These calculated values have been blurred a little, so none is exact.

In approximate HSE06 + SOC, the conduction band lineup (second layer measured from the first layer) associated with ZnSe/GaAs0.9375P0.0625 on Ge(110) (remark: this method failed a lab check: barrier for electrons) is about -0.4 eV.
Entry for GaAs0.9375P0.0625/In0.1875Al0.8125As on GaAs(001): approximate HSE06 + SOC conduction band lineup (second layer measured from the first layer) = 0.31 eV.
With the approximate HSE06 + SOC functional, the conduction band lineup (second layer measured from the first layer) for the Si0.28125Ge0.71875/Si0.90625Sn0.09375 heterojunction, coherently strained to (001)-oriented Si0.5Ge0.5 works out to about -0.39 eV.
Note that the approximate HSE06 + SOC conduction band lineup (second layer measured from the first layer) for GaAs/In0.625Al0.375As0.25P0.75 on GaAs(001) is about 0.24 eV.
System: GaSb/Al0.375Ga0.625As0.4375Sb0.5625 on GaSb(001); functional: approximate HSE06 + SOC; conduction band lineup (second layer measured from the first layer): 0.04 eV.
The entry for the Al0.8125Ga0.1875As0.0625Sb0.9375/Al0.125Ga0.875Sb heterojunction, coherently strained to (001)-oriented GaSb records the approximate HSE06 + SOC conduction band lineup (second layer measured from the first layer) as about -0.47 eV.
Result for In0.0625Al0.9375As/In0.25Ga0.75As0.75P0.25 on GaAs(001), approximate HSE06 + SOC level, conduction band lineup (second layer measured from the first layer): about -0.35 eV.
